These calculated values have been blurred a little, so none is exact.

In approximate HSE06 hybrid DFT, the E$_{mig}$ for 3D diffusion associated with diffusion of interstitial Mg in diamond-cubic C (Fd$\bar{3}$m, #227, charge state +2) is about 2.35 eV.
Approximate r2SCAN+rVV10 with HSE06 band edges puts the conduction band lineup (KAuO$_2$ measured from CrGeTe$_3$) for KAuO$_2$(011) (Pmmm)/CrGeTe$_3$(0001) (R$\bar{3}$) at about 1.0 eV.
Next is the Zn$_\text{In}$–Si$_\text{In}$ pair in zinc blende InP, where approximate HSE06 hybrid DFT puts the complex binding energy (energy released on pairing) for neutral pair from neutral constituents at about 1.2 eV.
For the aluminum dopant replacing germanium at site 3 of atomic plane 5 (coordinated by 3 Ge and 1 Si) at the interface between Si$_{0.5}$Ge$_{0.5}$ and amorphous Ti$_{0.50}$(Si,Ge)0.50, sample 9, the approximate r2SCAN (VASP, relaxed) segregation energy E$_{seg}$ from the bulk is -0.20 eV.
The approximate r2SCAN (VASP, relaxed) functional places the change in electron barrier height (ΔΦ$_B$,n) for Si-site As at the junction of amorphous Ti$_{0.50}$(Si,Ge)0.50 with Si$_{0.5}$Ge$_{0.5}$ (wide sample no. 2, plane 5, site no. 1, local environment: 1 Ge, 3 Si) at -0.55 eV.
[approximate r2SCAN (VASP, unrelaxed, cells: 2, k points: 2)] The segregation energy E$_{seg}$ from the bulk for Si-site P at the junction of amorphous Ti$_{0.50}$(Si,Ge)0.50 with Si$_{0.5}$Ge$_{0.5}$ (wide sample no. 10, plane 3, site no. 1, local environment: 1 Ge, 3 Si) is -0.74 eV.
The predicted vacancy formation energy E$_f$ for vacancy-mediated Pt diffusion on the Ag sublattice in fcc Ag (Fm$\bar{3}$m, #225), using approximate r2SCAN meta-GGA, is about 0.96 eV.
